Estimated by a model fitted to DFT

At the ML-predicted r2SCAN+rVV10 level, P42/mnm Ti2N(110) on Fm-3m Ir(110) shows a work of separation of 6.76 J/m².